Estimates, from a fitted model

# ML-estimated characteristic Debye temperature [K]; ML-estimated thermal conductivity [W/(m K)]; ML-estimated formation energy [eV/at.]; ML-estimated elastic modulus [gigapascals]; ML-estimated H_V [GPa]
P0.85As0.15C: 481, 21, 0.23, 102, 12
SrLi9Ni2As5: 340, 3.3, -0.71, 75, 3.8
MgSnPd: 265, 51, -0.59, 82, 3.9
YbPtTe: 189, 1.6, -1.2, 89, 3.2
CrIrSi: 423, 8, -0.50, 270, 9
Ta0.94Re0.06: 269, 34, -0.05, 208, 2.8
SrBi2: 148, 11, -0.67, 46.0, 1.2
RhCu: 359, 59, 0.03, 188, 1.8
LiRe2Si3: 447, 17, -0.39, 277, 12
Ga5Ti2: 418, 25, -0.42, 183, 5.2
TaPbO2 [P-6m2]: 225, 20, -2.0, 117, 4.6
ZrNiBi: 258, 12, -0.48, 134, 4.6
Mg0.2Ni0.8O: 640, 17, -1.6, 248, 7.5
MgPtAs: 240, 11, -0.68, 92, 4.5
Y2Ni8Rh: 379, 30, -0.39, 185, 5.3
Ti2Rh: 362, 22, -0.55, 127, 4.2